Bi2SeO6 (R3m) / ML-r²SCAN (remark: without LO-TO splitting) / highest-frequency Γ mode without LO–TO splitting 771 1/cm
InGa3O6 (P-1), interstitial H / an ML model of the study of a defect (r²SCAN, against HSE06's band edges) (remark: further charges may be stable) / defect formation enthalpy at mid-gap E_F under the growth conditions most favourable to the defect -0.32 eV
Na3Y3PaS8 (R-3m), diffusion of interstitial S, path: the easiest / ML-r²SCAN+rVV10 on a learned potential's paths / diffusion energy barrier 0.74 eV
GaP (F-43m), Br_P, in the growth regime where the defect forms most readily / ML-r²SCAN+rVV10 with HSE06 band edges (remark: further charges may be stable) / midgap formation energy 1.95 eV
Ge/In0.125Ga0.875As on In0.625Ga0.375As(001) / ML-HSE06 with spin–orbit coupling (remark: this method failed a lab check) / valence-band offset (Ge minus In0.125Ga0.875As) 0.51 eV
ScGa2N3 (R3m) / ML-GGA-PBEsol / incompressibility 178 GPa
interface of Na0.5K0.5TaO3 with SrZrO3 on a (001) SrZrO3 substrate / an ML model of a dielectric-dependent hybrid with spin–orbit coupling (remark: this method failed a lab check) / valence-band offset (K0.5Na0.5TaO3 minus SrZrO3) 0.56 eV
amorphous 46ZrO2·46GeO2·8HfO2 / ML-r²SCAN+rVV10 (remark: a learned potential made the glass) / modulus of elasticity in tension 101 GPa
BeZnCr(PO4)2 (P-1), (101) surface, from the bulk band edges / ML-r²SCAN+U / IP 5.14 eV
orthorhombic Ag2SiO3(001)/hexagonal MoTe2(0001) interface / ML-r²SCAN+rVV10 with HSE06 band edges / valence-band offset (Ag2SiO3 minus MoTe2) -0.50 eV
Y15Pt16AlO48 (P1) / ML-HSE / predicted band-gap energy 1.74 eV
MgSe (F-43m), (100) surface / ML-r²SCAN / surface energy γ 0.72 J/m2